ML-DFT-HSE06 predicts that ZnCl2 (P-3m1) has an estimated band gap of 5.6 eV. ML-r²SCAN+rVV10 gives C52Si41O7 glass (2.719 g/cm3) (remark: a learned potential made the glass) a Young's modulus of 260 GPa.